Machine-learning estimates for materials that may not exist

crystal & space group & theory & intraband plasma frequency [eV] \\
\hline
hexagonal Y$_3$Ir$_2$AuIn$_3$ & P-62m & ML-DFT-r2SCAN & 3.8 \\
hexagonal Mg$_2$Pt$_2$GeAu & P-6m2 & ML-DFT-r2SCAN & 6.0 \\
monoclinic Hf$_8$P$_8$IrPt$_3$ & C2 & ML-DFT-r2SCAN & 2.3 \\
orthorhombic Nb$_2$TaSb & Ama2 & ML-DFT-r2SCAN & 2.2 \\
Ge9Sb4As8 & Pmmm & ML-r²SCAN+rVV10 & 4.4 \\
tetragonal Hf$_4$RuZn$_3$ & P4/mmm & ML-DFT-r2SCAN & 2.3 \\
tetragonal SrCo$_2$Sn$_2$ & I4/mmm & ML-DFT-r2SCAN & 2.3 \\
Hf3SnRuRhO7 & P2/m & ML-DFT-r2SCAN & 3.3 \\
Ba6Al3Cu4Se14 & P42/mcm & ML-r²SCAN+rVV10 & 1.3 \\
cubic BaBe$_{12}$B & Fm-3c & ML-DFT-r2SCAN & 3.5 \\
monoclinic Ca$_2$Rh$_2$Si & C2/c & ML-DFT-r2SCAN & 2.8 \\
orthorhombic Rh$_2$AlB$_2$ & Cmmm & ML-DFT-r2SCAN & 5.1 \\